Surrogate-model predictions

{"compound": "molybdenum disilicide-type WSi2 (001) covered by Zr (0001)", "method": "estimated r2SCAN+rVV10", "remark": "this method has passed no lab check, and failed one on pairs that react", "work of separation W_sep [J/m²]": 4.28}
{"compound": "orthorhombic KCuO2 (010) covered by orthorhombic Ta5B6 (010)", "method": "estimated r2SCAN+rVV10", "remark": "this method failed a lab check: work of separation", "work of separation W_sep [J/m²]": 0.45}
{"compound": "monoclinic SrSiO3 (11-1) covered by hexagonal ScB2 (11-20)", "method": "estimated r2SCAN+rVV10", "remark": "this method failed a lab check: work of separation", "work of separation W_sep [J/m²]": 1.12}
{"compound": "orthorhombic CaAg (010) covered by monoclinic Hf2Te (100)", "method": "estimated r2SCAN+rVV10", "work of separation W_sep [J/m²]": 1.26}
{"compound": "orthorhombic FeP2 (010) covered by rhombohedral MnTiO3 (01-12)", "method": "estimated r2SCAN+rVV10", "work of separation W_sep [J/m²]": 1.35}
{"compound": "P4/mmm NbRu(101) on Fddd RuAl2(111)", "method": "estimated r2SCAN+rVV10", "remark": "this method failed a lab check: work of separation", "work of separation W_sep [J/m²]": 3.46}
{"compound": "P4/mbm Nb3B2(110) on I4/mmm Cs2HgO2(001)", "method": "estimated r2SCAN+rVV10", "remark": "this method failed a lab check: work of separation", "work of separation W_sep [J/m²]": 0.63}
{"compound": "P4/mbm Hf3Ge2(100) on Pnma Ca2Ge(100)", "method": "estimated r2SCAN+rVV10", "remark": "this method failed a lab check: work of separation", "work of separation W_sep [J/m²]": 1.74}